{"formula": "rubidium tetrathiomolybdate (Rb2MoS4)", "sg": "Pnma", "xc": "ML-hybrid DFT (HSE06)", "estimated minimum direct band gap with spin-orbit coupling [eV]": 2.28}
{"formula": "HfRh2MgO6", "sg": "R3", "xc": "ML-hybrid DFT (HSE06)", "estimated minimum direct band gap with spin-orbit coupling [eV]": 3.07}
{"formula": "WNaO3F", "sg": "Cmc21", "xc": "ML-hybrid DFT (HSE06)", "estimated minimum direct band gap with spin-orbit coupling [eV]": 4.70}
{"formula": "Re3Te4Br", "sg": "P21/c", "xc": "ML-hybrid DFT (HSE06)", "estimated minimum direct band gap with spin-orbit coupling [eV]": 1.33}
{"formula": "Cs2CaSnBr6", "sg": "Fm-3m", "xc": "ML-hybrid DFT (HSE06)", "estimated minimum direct band gap with spin-orbit coupling [eV]": 3.82}
{"formula": "Bi8Fe8Te21S3", "sg": "P21/m", "xc": "ML-DFT (r2SCAN)", "estimated minimum direct band gap with spin-orbit coupling [eV]": 0.30}
{"formula": "AlTlSe2", "sg": "I4/mcm", "xc": "ML-GW (G0W0@r²SCAN)", "estimated minimum direct band gap with spin-orbit coupling [eV]": 1.59}
{"formula": "Bi11O20As", "sg": "P1", "xc": "ML-DFT (r2SCAN)", "estimated minimum direct band gap with spin-orbit coupling [eV]": 1.80}
{"formula": "Np3Se4Br", "sg": "P21/c", "xc": "ML-hybrid DFT (HSE06)", "estimated minimum direct band gap with spin-orbit coupling [eV]": 1.56}
{"formula": "ThSrLi2Se4", "sg": "P2/m", "xc": "ML-r²SCAN+rVV10", "estimated minimum direct band gap with spin-orbit coupling [eV]": 1.87}
{"formula": "PuLi4Te2Se2", "sg": "Cc", "xc": "ML-DFT (r2SCAN)", "estimated minimum direct band gap with spin-orbit coupling [eV]": 0.48}
{"formula": "NaTlN2O6", "sg": "C2/c", "xc": "ML-DFT (r2SCAN)", "estimated minimum direct band gap with spin-orbit coupling [eV]": 3.63}